# Output of a DFT surrogate for materials that may not exist

ML-r2SCAN meta-GGA run on BaLa4Pd5 (P4/mmm) finished: ρ = 7.84 g/cm^3
ML-r2SCAN meta-GGA run on Sn2Co5GaN2 (P4/mbm) finished: wavelength of the reflectance dip = 472 nm
ML-r2SCAN meta-GGA run on ZrRh2Ga5 (Immm) finished: reflectivity at 450 nm = 51.4 %
ML-r²SCAN+U run on LiRhMnO4 (Imma) finished: maximum integrated spin magnetization within an atomic sphere = 2.79 μB
ML-HSE06 hybrid DFT run on Rb3TeF (Pm-3m) finished: estimated direct band gap with SOC = 2.94 eV
ML-r2SCAN meta-GGA run on CrNiAs (P-62m) finished: ħω_p,min = 1.75 eV
ML-HSE06 hybrid DFT run on CsSbO(OH)4 (P-1) finished: estimated direct band gap with SOC = 5.41 eV
ML-r²SCAN+rVV10 run on WSi2(101) (I4/mmm) on top of CaMg2As2(10-11) (P-3m1) finished: interfacial dipole shift = 2.03 eV
ML-r2SCAN meta-GGA run on PdPt2Ge (Imma) finished: imaginary dielectric function ε2(633 nm) = 35.9
ML-r2SCAN meta-GGA run on SnPd2O4 (P42/mbc), 300 K finished: isochoric heat capacity per unit volume = 2.53 MJ/(m³ K)
ML-r2SCAN meta-GGA run on CuAg8Sn4PRh (P-3m1) finished: elastic tensor component C44 = 17.3 GPa
ML-r²SCAN+rVV10 run on Cs3CeAc3S8 (R-3m) finished: vibrational free energy at 298 K = -42 meV/atom
ML-r2SCAN meta-GGA run on Zr3Ir2PdZn2Fe (Amm2) finished: ρλ along the worst axis = 30.3 ×10⁻¹⁶ Ω m²
ML-r2SCAN meta-GGA run on Ba5In4Ga11Au4 (P4mm) finished: Q_LSP (−ε′/ε″) at 633 nm = 0.30
ML-r2SCAN meta-GGA run on strontium dioxide (SrO2) (Immm) finished: magnetic moment per atom = 0.000 μB per atom
ML-r²SCAN+rVV10 shifted to the HSE06 gap run on Li4AtH2Cl (Pmn21) finished: 589 nm refractive index = 1.91
ML-r2SCAN meta-GGA run on La2Pd2Sn (Cmmm) finished: optical dielectric constant (real part, 633 nm) = 1.6
ML-r2SCAN meta-GGA run on Fe2Co2Pd3 (Cmmm) finished: ε2^inter(1.25 eV) = 31.4
ML-r2SCAN meta-GGA run on SrAu9Zn3 (C2/m) finished: ε2^inter(3 eV) = 5.93
ML-r2SCAN meta-GGA run on KMgTl6In7S15 (Pmc21) finished: n = 2.71
ML-r2SCAN meta-GGA run on La5Ba4Ge (P4/mmm) finished: reflectivity at 633 nm = 57.7 %
ML-HSE06 hybrid DFT run on ZnPdZr2F11 (C2/m) finished: double refraction = 0.031
ML-r²SCAN+rVV10 with HSE06 band edges run on PrMg(100) (Pm-3m)/In4Te3(010) (Pnnm) interface (remark: this method failed a lab check; 4f levels left out) finished: Schottky barrier to the valence band = 0.33 eV
ML-r²SCAN+rVV10 run on C6H6ZnN2O4 (C2/c) finished: average sound velocity = 2.27 km s⁻¹